CaZrO3/KTaO3 heterojunction, coherently strained to (001)-oriented BiScO3 by an ML model of a dielectric-dependent hybrid + SOC (remark: this method failed a lab check) → electron barrier from the first layer into the second -2.1 eV